ScRu<sub>3</sub>(20-21) [P6<sub>3</sub>/mmc] by ML-r2SCAN meta-GGA → surface energy σ 2.25 J/m²
HfMo2O8W [Cmc21, #36] by ML-HSE06 hybrid DFT → estimated bandgap 1.85 eV
Nb<sub>5</sub>Sn<sub>8</sub>Ge<sub>12</sub>W<sub>5</sub>N<sub>40</sub> [Pmma] by ML-r2SCAN meta-GGA → estimated bandgap 0.00 eV
non-crystalline 68.8ZnO-25.4WO<sub>3</sub>-5.8Ga<sub>2</sub>O<sub>3</sub> (mol%) by ML-r2SCAN meta-GGA (remark: a learned potential made the glass) → total dielectric constant (electronic + ionic) 12.6
Ra2YMn2Cr4O17 [I-4c2, #120], (001) surface plane, from the bulk band edges by ML-HSE06 hybrid DFT → ionization energy 5.97 eV
Rb<sub>2</sub>SiTe<sub>3</sub>O<sub>12</sub> [C2/c] by ML-r2SCAN meta-GGA → effective mass (holes) 4.1 mₑ
Sc<sub>4</sub>TiAu<sub>5</sub> [P4/mmm] by ML-r2SCAN meta-GGA → estimated bandgap 0.00 eV
Tl on GaN(0001) by ML-r²SCAN with HSE06 band edges (remark: this method failed a lab check) → Schottky barrier Φ<sub>n</sub> 0.51 eV
non-crystalline Al<sub>0.61</sub>Ta<sub>0.39</sub>O<sub>0.548</sub>N<sub>0.895</sub> by ML-r²SCAN with HSE06's shift (remark: a learned potential made the glass; this method failed a lab check) → estimated E<sub>g</sub> (Tauc) 3.43 eV
non-crystalline 69.5Al<sub>2</sub>O<sub>3</sub>-30.5ZnO (mol%) by ML-r²SCAN with HSE06's shift (remark: a learned potential made the glass; this method failed a lab check) → estimated E<sub>g</sub> (Tauc) 4.59 eV
InGaP (31.25% In)/SiGe (87.5% Ge) heterojunction on InP(001) by ML-HSE06 + SOC (remark: this method failed a lab check) → E<sub>v</sub>(In<sub>0.3125</sub>Ga<sub>0.6875</sub>P) - E<sub>v</sub>(Si<sub>0.125</sub>Ge<sub>0.875</sub>) -0.73 eV
Nb<sub>3</sub>Ge(110) deposited on Li<sub>2</sub>Te(110) by ML-r²SCAN+rVV10 (remark: this method failed a lab check) → ideal work of separation (W<sub>sep</sub>) 1.42 J/m²
HfCdB3NO6 [P-1], (10-2) surface by ML-r2SCAN meta-GGA → ionization energy 6.37 eV
amorphous Al50Si37Sr13 oxide by ML-HSE06 hybrid DFT (remark: a learned potential made the glass) → estimated E<sub>g</sub> including tail states 5.45 eV
InGaSb (18.75% In)/InAlSb (12.5% In) heterojunction on Al<sub>0.0625</sub>Ga<sub>0.9375</sub>Sb(001) by ML-HSE06 + SOC (remark: this method failed a lab check) → E<sub>c</sub>(In<sub>0.125</sub>Al<sub>0.875</sub>Sb) - E<sub>c</sub>(In<sub>0.1875</sub>Ga<sub>0.8125</sub>Sb) 0.54 eV
Ti7WN5O [Fd-3m] by ML-DFT (PBEsol) → bulk modulus B<sub>0</sub> 272 GPa
ZnAl<sub>2</sub>SiN<sub>4</sub>(110) [Pmc2<sub>1</sub>], from the bulk band edges by ML-HSE06 hybrid DFT → ionization energy 6.72 eV
magnesium selenide (MgSe) [Fm-3m], hydrogen at an interstitial site by ML-HSE06 hybrid DFT (remark: further charges may be stable) → (1+/0) donor level above the valence band 1.90 eV
Sr6SeS5 [C2/m], F on S's site by ML-r²SCAN+rVV10 with HSE06 band edges (remark: further charges may be stable) → (1+/0) donor level above the valence band 3.30 eV
dilithium peroxide (Li<sub>2</sub>O<sub>2</sub>) [Immm] by ML-r2SCAN meta-GGA → mean linear CTE at 300 K 25.4 ppm/K
Ag<sub>3</sub>SbO<sub>4</sub> [P4<sub>1</sub>22] by ML-r2SCAN meta-GGA → effective mass (holes) 2.75 mₑ
non-crystalline 96.4SiO<sub>2</sub>-2.6Al<sub>2</sub>O<sub>3</sub>-1Sc<sub>2</sub>O<sub>3</sub> (mol%) by ML-r²SCAN+rVV10 (remark: a learned potential made the glass) → mass per unit volume 2.24 g/cm³
Rh<sub>2</sub>FeCrO<sub>4</sub> [P-3m1] by ML-r²SCAN+U → estimated bandgap 0.00 eV
Nb2PtV [P4/nmm, #129] by ML-r2SCAN meta-GGA → intraband plasma frequency 4.29 eV